Estimates for ideal, clean interfaces

When a TiC(100)/cubic CdS(110) stack is calculated with ML-predicted r²SCAN+rVV10 (remark: this method failed a lab check: work of separation), the work of separation is 0.7 J/m².
When a ZrRu(111)/NiSb₂(010) stack is calculated with ML-predicted r²SCAN+rVV10, the work of separation is 3.3 J/m².